formula; method; remark; result
In0.8125Ga0.1875As/In0.5625Al0.4375As on InAs(001); ML-HSE06 + SOC; this method failed a lab check; Ev(In0.8125Ga0.1875As) - Ev(In0.5625Al0.4375As) 0.14 eV
Al0.3125Ga0.6875As/GaAs0.25P0.6875Sb0.0625 heterojunction grown on GaAs(110); ML-HSE06 + SOC; this method failed a lab check; Ev(Al0.3125Ga0.6875As) - Ev(GaAs0.25P0.6875Sb0.0625) -0.07 eV
Hg0.25Zn0.75S0.9375Te0.0625/Si0.09375Ge0.90625 on GaAs(001); ML-HSE06 + SOC; this method failed a lab check; Ev(Hg0.25Zn0.75S0.9375Te0.0625) - Ev(Si0.09375Ge0.90625) -1.37 eV
Cd0.5Mg0.5S0.625Te0.375/InAs0.875Sb0.125 on In0.375Ga0.625Sb(001); ML-HSE06 + SOC; this method failed a lab check; Ev(Cd0.5Mg0.5S0.625Te0.375) - Ev(InAs0.875Sb0.125) -0.77 eV
ZnSe/Zn0.1875Mg0.8125Se heterojunction grown on In0.25Ga0.75As(001); ML-HSE06 + SOC; this method failed a lab check; Ev(ZnSe) - Ev(Zn0.1875Mg0.8125Se) 0.72 eV
In0.25Ga0.75As0.375P0.625/Hg0.375Zn0.125Cd0.5S0.5Se0.5 heterojunction grown on InP(001); ML-HSE06 + SOC; this method failed a lab check; Ev(In0.25Ga0.75As0.375P0.625) - Ev(Hg0.375Zn0.125Cd0.5S0.5Se0.5) 0.61 eV
Zn0.625Mg0.375S0.625Se0.375/In0.1875Al0.5Ga0.3125P on GaAs(001); ML-HSE06 + SOC; this method failed a lab check; Ev(Zn0.625Mg0.375S0.625Se0.375) - Ev(In0.1875Al0.5Ga0.3125P) -0.93 eV
Si0.25Ge0.75/Sc heterojunction grown on Si(001); ML-HSE06 + SOC; this method failed a lab check; Ev(Si0.25Ge0.75) - Ev(Sc) 0.98 eV
InP/In0.375Al0.0625Ga0.5625P heterojunction grown on InP(001); ML-HSE06 + SOC; this method failed a lab check; Ev(InP) - Ev(In0.375Al0.0625Ga0.5625P) -0.21 eV
GaAs0.0625P0.9375/In0.25Ga0.75P heterojunction grown on GaAs(001); ML-HSE06 + SOC; this method failed a lab check; Ev(GaAs0.0625P0.9375) - Ev(In0.25Ga0.75P) 0.12 eV
In0.4375Ga0.5625P/Zn0.6875Mg0.3125S on GaAs(001); ML-HSE06 + SOC; this method failed a lab check; Ev(In0.4375Ga0.5625P) - Ev(Zn0.6875Mg0.3125S) 1.22 eV
InAs0.5625Sb0.4375/In0.5Ga0.5As0.375Sb0.625 heterojunction grown on In0.9375Ga0.0625P(001); ML-HSE06 + SOC; this method failed a lab check; Ev(InAs0.5625Sb0.4375) - Ev(In0.5Ga0.5As0.375Sb0.625) -0.03 eV
In0.25Ga0.75P/AlAs0.4375P0.5625 heterojunction grown on InP(001); ML-HSE06 + SOC; this method failed a lab check; Ev(In0.25Ga0.75P) - Ev(AlAs0.4375P0.5625) 0.35 eV
Cd0.1875Mg0.8125S/Zn0.1875Mg0.8125Se0.75Te0.25 on Zn0.5Cd0.5Se(001); ML-HSE06 + SOC; this method failed a lab check; Ev(Cd0.1875Mg0.8125S) - Ev(Zn0.1875Mg0.8125Se0.75Te0.25) -1.14 eV
GaSb/GaAs0.3125Sb0.6875 on Al0.875Ga0.125Sb(001); ML-HSE06 + SOC; this method failed a lab check; Ev(GaSb) - Ev(GaAs0.3125Sb0.6875) 0.01 eV
InAs/In0.25Al0.75As0.75P0.25 on InAs(001); ML-HSE06 + SOC; this method failed a lab check; Ev(InAs) - Ev(In0.25Al0.75As0.75P0.25) 0.16 eV
InAs0.8125P0.1875/In0.875Al0.125As0.375P0.625 heterojunction grown on InP(001); ML-HSE06 + SOC; this method failed a lab check; Ev(InAs0.8125P0.1875) - Ev(In0.875Al0.125As0.375P0.625) 0.35 eV
Al0.75Ga0.25As/Zn0.625Cd0.375Se on GaAs(110); ML-HSE06 + SOC; this method failed a lab check; Ev(Al0.75Ga0.25As) - Ev(Zn0.625Cd0.375Se) 0.46 eV
In0.8125Ga0.1875P/In0.5Al0.5P heterojunction grown on InP(110); ML-HSE06 + SOC; this method failed a lab check; Ev(In0.8125Ga0.1875P) - Ev(In0.5Al0.5P) 0.15 eV
AlAs0.8125Sb0.1875/In0.3125Ga0.6875As0.25Sb0.75 on GaAs(001); ML-HSE06 + SOC; this method failed a lab check; Ev(AlAs0.8125Sb0.1875) - Ev(In0.3125Ga0.6875As0.25Sb0.75) -1.24 eV
In0.25Al0.5625Ga0.1875As/In0.25Al0.75As heterojunction grown on GaAs0.375Sb0.625(001); ML-HSE06 + SOC; this method failed a lab check; Ev(In0.25Al0.5625Ga0.1875As) - Ev(In0.25Al0.75As) 0.10 eV
Al0.5Ga0.5P0.8125Sb0.1875/GaP0.5Sb0.5 on Ge(001); ML-HSE06 + SOC; this method failed a lab check; Ev(Al0.5Ga0.5P0.8125Sb0.1875) - Ev(GaP0.5Sb0.5) -0.60 eV
InSb/GaSb on CdTe(001); ML-HSE06 + SOC; this method failed a lab check; Ev(InSb) - Ev(GaSb) -0.13 eV
AlAs/Hg0.3125Zn0.6875S0.5Se0.5 heterojunction grown on GaAs(001); ML-HSE06 + SOC; this method failed a lab check; Ev(AlAs) - Ev(Hg0.3125Zn0.6875S0.5Se0.5) 0.38 eV